Properties predicted by machine learning (not simulated directly).

[ML-r²SCAN] Sr2Hf6ZrMnS14 [P63/mmc]: log moment slope with log volume = 0.3
[ML-r2SCAN+rVV10] Cu₃NiO₆H₆Cl₂ [P3̄m1]: log moment slope with log volume = 0.0
[ML-r²SCAN] GaPd₅Eu [R3̄m]: log moment slope with log volume = 0.0